Surrogate-model predictions

- germanium, nitrogen on the germanium site next to a Ni_i interstitial: ML-estimated HSE06 (remark: shallow levels aren't counted) +1/-1 thermodynamic level (from VBM) 0.15 eV
- hexagonal La2O3, rhenium replacing a lanthanum atom next to yttrium replacing a lanthanum atom: ML-HSE06 (remark: shallow levels aren't counted) transition level above valence band (+4/+3) 1.66 eV